Surrogate-model predictions

surrogate r2SCAN+rVV10 gives P-3m1 NiTe2(0001) on P63/mmc Hf(0001) a work of separation of 2.51 J/m².

surrogate r2SCAN+rVV10 gives NbGe<sub>2</sub> (10-10) [P6<sub>2</sub>22] on PaIr<sub>3</sub> (100) [Pm-3m] a work of separation of 4.26 J/m².

surrogate r2SCAN+rVV10 predicts that YbPd (110) [Pm-3m] on SrPd<sub>5</sub> (0001) [P6/mmm] has a work of separation of 3.36 J/m².

surrogate r2SCAN+rVV10 predicts that NdS<sub>2</sub> (010) [P2<sub>1</sub>/c] on BiOF (001) [P4/nmm] has a work of separation of 0.66 J/m².

surrogate r2SCAN+rVV10 gives GaSb (100) [F-43m] on LuNiSb (100) [F-43m] a work of separation of 2.21 J/m².

surrogate r2SCAN+rVV10 gives Fd-3m Mg2GeO4(111) on Pbam Ca2SnO4(010) a work of separation of 2.57 J/m².

surrogate r2SCAN+rVV10 gives ZrSi<sub>2</sub> (010) [Cmcm] on GaAs (100) [F-43m] (remark: this method failed a lab check: work of separation) a work of separation of 2.47 J/m².

surrogate r2SCAN+rVV10 gives WB (112) [I4<sub>1</sub>/amd] on RuO<sub>2</sub> (110) [P4<sub>2</sub>/mnm] a work of separation of 2.78 J/m².

surrogate r2SCAN+rVV10 predicts that Pm-3m Fe4N(110) on Ibam V6Si5(011) has a work of separation of 3.65 J/m².

surrogate r2SCAN+rVV10 predicts that Nb<sub>6</sub>C<sub>5</sub> (11-1) [C2/m] on K<sub>2</sub>UO<sub>4</sub> (001) [I4/mmm] (remark: this method failed a lab check: work of separation) has a work of separation of 1.4 J/m².

surrogate r2SCAN+rVV10 predicts that Cmcm Zr3AlN(021) on Fm-3m CoSi2(111) has a work of separation of 3.77 J/m².

surrogate r2SCAN+rVV10 predicts that BaZrO<sub>3</sub> (110) [Pm-3m] on Y<sub>2</sub>Ti<sub>2</sub>O<sub>7</sub> (110) [Fd-3m] has a work of separation of 1.51 J/m².

surrogate r2SCAN+rVV10 predicts that the FeSi-type RhSi (110)/Ce (111) interface (remark: this method has passed no lab check, and failed one on pairs that react) has a work of separation of 3.15 J/m².

surrogate r2SCAN+rVV10 gives Pmmn RuB2(110) on I4/mmm Bi2O2Se(112) (remark: this method failed a lab check: work of separation) a work of separation of 1.18 J/m².

surrogate r2SCAN+rVV10 predicts that Cu<sub>3</sub>Sn (100) [Pmmn] on NdGa<sub>2</sub> (0001) [P6/mmm] has a work of separation of 2.41 J/m².

surrogate r2SCAN+rVV10 gives the orthorhombic perovskite-type YAlO<sub>3</sub> (010)/In (101) interface (remark: this method failed a lab check: a work of adhesion's change between two substrates) a work of separation of 1.37 J/m².

surrogate r2SCAN+rVV10 gives P63/mmc Co(10-10) on C2/m PaOBr3(10-1) (remark: this method failed a lab check: work of separation) a work of separation of 0.65 J/m².

surrogate r2SCAN+rVV10 predicts that Ti<sub>3</sub>AlC (111) [Pm-3m] on Pd (111) [Fm-3m] has a work of separation of 5.37 J/m².

surrogate r2SCAN+rVV10 gives ErSb (100) [Fm-3m] on RbF (100) [Fm-3m] (remark: this method failed a lab check: work of separation) a work of separation of 0.4 J/m².

surrogate r2SCAN+rVV10 predicts that RuO<sub>2</sub> (100) [P4<sub>2</sub>/mnm] on PbTi<sub>3</sub>O<sub>7</sub> (100) [P2<sub>1</sub>/m] (remark: this method failed a lab check: work of separation) has a work of separation of 0.51 J/m².

surrogate r2SCAN+rVV10 predicts that La (100) [Fm-3m] on TaIr<sub>3</sub> (100) [Pm-3m] has a work of separation of 4.26 J/m².

surrogate r2SCAN+rVV10 predicts that PaAs<sub>2</sub> (001) [P4/nmm] on ZnTe (110) [F-43m] (remark: this method failed a lab check: work of separation) has a work of separation of 0.38 J/m².

surrogate r2SCAN+rVV10 gives MgO (100) [Fm-3m] on KLaS<sub>2</sub> (10-14) [R-3m] a work of separation of 0.4 J/m².

surrogate r2SCAN+rVV10 predicts that Mo<sub>2</sub>N (001) [I4<sub>1</sub>/amd] on RbGeI<sub>3</sub> (100) [Pm-3m] (remark: this method failed a lab check: work of separation) has a work of separation of 1.36 J/m².

surrogate r2SCAN+rVV10 gives YSi<sub>2</sub> (10-10) [P6/mmm] on NdB<sub>3</sub>O<sub>6</sub> (10-1) [C2/c] (remark: this method failed a lab check: work of separation) a work of separation of 0.44 J/m².

surrogate r2SCAN+rVV10 gives Fd-3m LuRh2(110) on I-43d Bi4Si3O12(110) (remark: this method failed a lab check: work of separation) a work of separation of 2.16 J/m².

surrogate r2SCAN+rVV10 predicts that R-3m Pt3Te4(0001) on P-3m1 Ta2C(0001) has a work of separation of 2.27 J/m².

surrogate r2SCAN+rVV10 predicts that CuAl<sub>2</sub> (101) [I4/mcm] on Ho<sub>2</sub>O<sub>2</sub>Se (01-11) [P-3m1] (remark: this method failed a lab check: work of separation) has a work of separation of 1.23 J/m².

surrogate r2SCAN+rVV10 gives the Pt-ended delafossite-type PtCoO<sub>2</sub> (0001)/V (110) interface (remark: this method has passed no lab check, and failed one on pairs that react) a work of separation of 7.72 J/m².

surrogate r2SCAN+rVV10 predicts that MgAu (110) [Pm-3m] on Tm<sub>2</sub>O<sub>2</sub>S (0001) [P-3m1] (remark: this method failed a lab check: work of separation) has a work of separation of 1.34 J/m².

surrogate r2SCAN+rVV10 gives Mo<sub>2</sub>N (001) [I4<sub>1</sub>/amd] on ScPt<sub>3</sub> (110) [Pm-3m] a work of separation of 3.72 J/m².

surrogate r2SCAN+rVV10 gives ScPt<sub>3</sub> (110) [Pm-3m] on SnO<sub>2</sub> (110) [P4<sub>2</sub>/mnm] (remark: this method failed a lab check: work of separation) a work of separation of 1.99 J/m².